Values estimated by a neural network for known or invented materials (not calculations):

Calculations on the HfO₂–IrMg interface with ML-r²SCAN (remark: a learned potential made the glass) yield an unrelaxed work of separation of 2.73 J/m^2.
With ML-r²SCAN, we obtain for Sc₂WRu₃ [P3̄m1, trigonal] a ΔEf of -0.48 eV atom⁻¹.
Calculations on the Al₀.₃₁₂₅Ga₀.₆₈₇₅As₀.₀₆₂₅P₀.₉₃₇₅/Ge heterojunction grown on Al₀.₆₈₇₅Ga₀.₃₁₂₅P(001) with ML-HSE06+SOC (remark: this method failed a lab check) yield a CBO (Ge − Al₀.₃₁₂₅Ga₀.₆₈₇₅As₀.₀₆₂₅P₀.₉₃₇₅) of -0.05 eV.
With ML-HSE, we obtain for Lu₅AlS₉ [P1̄, triclinic] an estimated band gap of 2.88 eV.
Calculations on LaLuO₃/3C-SiC with ML-r2SCAN with hybrid band edges (remark: a learned potential made the glass; this method failed a lab check) yield a CBO (LaLuO₃ − 3C-SiC) of 2.89 eV.
With ML-r2SCAN+rVV10, we obtain for amorphous (Nb₂O₅)₀.₃₆₁(Ga₂O₃)₀.₂₇₉(HfO₂)₀.₂₁₃(ZnO)₀.₁₄₈ (remark: a learned potential made the glass) an energy of formation ΔEf of -2.64 eV atom⁻¹.
With ML-r²SCAN, we obtain for Hf/Zr site exchange in ZrHf₇N₈ [Fm3̄m, cubic] (charge: 0) a formation energy of a pair of neighbouring anti-site defects of -0.16 eV.
With ML-HSE, we obtain for Si₂P₂O₇ [C2/m, monoclinic] an estimated band gap of 6.17 eV.
Calculations on K₂HgRuF₈ [Cmmm, orthorhombic] with ML-r²SCAN yield an effective mass of a hole (m*h) of 16.8 m_e.
With ML-r2SCAN with HSE06's shift, we obtain for amorphous Sb20Ge30S50 (remark: a learned potential made the glass; this method failed a lab check) an estimated Tauc band gap of 1.02 eV.
Calculations on amorphous Ba0.8Al0.2O1.1 on Si with ML-r2SCAN with hybrid band edges (remark: a learned potential made the glass; this method failed a lab check) yield a CBO (Ba₀.₈Al₀.₂O₁.₁ − Si) of 1.17 eV.
With ML-r²SCAN, we obtain for the HfO₂–Cd₃Al interface (remark: a learned potential made the glass; this method failed a lab check) an EWF of 3.62 eV.